Surrogate-model predictions for possibly hypothetical materials.

crystal; symmetry; case; method; tensile surface stress averaged over directions [N/m]
C₄Ca₁₀Co₅N₁₄; P2₁; (102̄) facet; ML-r2SCAN; 0.4
BrHoO; P4/nmm; (101) facet; ML-r2SCAN; 1.1
HNO3; Cm; (010) surface; ML-r2SCAN; 0.1
Gd2BiO2; I4/mmm; (103) surface; ML-r2SCAN; 1.4
Cu₂InY₆; Immm; (001) facet; ML-r2SCAN; 0.5
FeBi34Se9; Pmm2; (112) surface; ML-r2SCAN+rVV10; 0.4
GeNPr₃; Pm3̄m; (321) facet; ML-r2SCAN; 1.3
BrCa₂N; R3̄m; (101̄1) facet; ML-r2SCAN; 0.5
As₂CuGd; P4/nmm; (001) facet; ML-r2SCAN; -0.1
As₂GeNa₂; Ibam; (010) facet; ML-r2SCAN+rVV10; 0.3
Bi₅Nb₃O₁₄; Im3̄m; (321) facet; ML-r2SCAN; 0.6
Ru₆S; Pc; (010) facet; ML-r2SCAN; 2.3
Hf₃La₂O₉; P3̄c1; (101̄2) facet; ML-r2SCAN; 1.4
Ir₇PdSi₈; P1̄; (012̄) facet; ML-r2SCAN; 1.1
P₂Pd₂Sr; I4/mmm; (101) facet; ML-r2SCAN; 1.0
HfMn₆Si₆; P6/mmm; (112̄2) facet; ML-r2SCAN; 1.1
BV₂; R3̄m; (101̄1) facet; ML-r2SCAN; 2.3
BiF₈KMg₂; I422; (112) facet; ML-r2SCAN; 0.5
Bi₂O₄Sr; C2/c; (001) facet; ML-r2SCAN; 0.1
PPtSm; P6̄m2; (112̄2) facet; ML-r2SCAN; 0.8
Ge₂NdZn₂; I4/mmm; (103) facet; ML-r2SCAN; 2.1
Ba2RaB6Te12; R-3c; (10-11) surface; ML-r2SCAN; 0.1
HfAl2; I41/amd; (110) surface; ML-r2SCAN; 2.1
CrTe₄; P4/mcc; (100) facet; ML-r2SCAN+rVV10; 0.2
Ir2AuSn4; R-3m; (10-14) surface; ML-r2SCAN; 0.7
Br₆PdZn; R3̄; (0001) facet; ML-r2SCAN; 0.0
As₂CoPr; P4/nmm; (101) facet; ML-r2SCAN; 0.8
AuGaIn₂Pt₂Zr₃; Amm2; (013) facet; ML-r2SCAN; 1.8
INSr₂; R3̄m; (0001) facet; ML-r2SCAN; 0.3
InPt₂Sb; P4̄m2; (211) facet; ML-r2SCAN; 1.1
rhombohedral ClOY; -; (101̄1) facet; ML-r2SCAN; 0.4
K6AlSb3; P21/m; (100) surface; ML-r2SCAN+rVV10; 0.3